Source of all values: a machine-learned model estimating the named method's output, not calculations or measurements. Some random noise has been added.

If you need the binding energy (positive if they attract) (between neutral defects) for a substitutional lithium impurity at the tungsten site complexed with a vacant tungsten site in 2H-tungsten diselenide (P63/mmc, #194), surrogate HSE06 gives 0.4 eV.
With the surrogate HSE06 functional, the neutral complex binding energy for the N_Se substitutional defect next to an adsorbed palladium atom in 1L MoSe₂ works out to 2.3 eV.
Density functional theory with surrogate HSE06 puts the binding energy Eb (positive means attraction) for neutral defects for a Cd substitutional on Cu complexed with interstitial W in cuprite (copper(I) oxide) at about 1.5 eV.
Next is the Bi–H complex (Bi$_{\mathrm{O}}$–H$_{\mathrm{i}}$) in α-SnO, where surrogate HSE06 puts the binding energy of the complex (neutral defects, positive means attraction) at about 0.66 eV.
This section concerns Ag(i)–Hf(i) in 3C-SiC (F-43m), whose binding energy (neutral pair from neutral constituents, positive means attraction) in surrogate HSE06 is 2.36 eV.
Q: What is the surrogate HSE06 binding energy (energy released on pairing) for neutral pair from neutral constituents for a sulfur–selenium defect pair (STe–SeTe) in zinc-blende CdTe? A: about 0.1 eV.
For Cl on O's site next to H on O's site in α-Al2O3 (R-3c), we find the surrogate HSE06 pair binding energy (neutral pair from neutral constituents, energy released on pairing) to be 3.2 eV.
Applied to Te(C)-N(i) in 3C-SiC, surrogate HSE06 gives the association energy for neutral pair from neutral constituents (positive if bound) as 1.65 eV.
For the pairing energy (> 0 is attractive) for neutral pair from neutral constituents of the Au–Te complex (Au_i–Te_N) in GaN (gallium nitride), surrogate HSE06 yields about 1.77 eV.
Next is the gold-zinc pair (Au_{Ga}–Zn_{i}) in GaP (gallium phosphide), where surrogate HSE06 puts the binding energy (neutral pair from neutral constituents, isolated defects minus complex) at about 2.62 eV.
The predicted binding energy (positive if they attract) (between neutral defects) for the Si_N–Ag_B center in BN (F-43m), using surrogate HSE06, is 2.9 eV.
What does surrogate HSE06 give for the complex binding energy (isolated defects minus complex) for neutral defects of H on O's site next to interstitial Mn in alpha-quartz GeO2 (P3121)? 2.61 eV.
The short answer is that the surrogate HSE06 binding energy E$_{b}$ (neutral defects, energy released on pairing) for the tellurium-hafnium pair (Te$_\text{O}$–Hf$_\text{i}$) in ceria (CeO$_{2}$) is -0.37 eV.
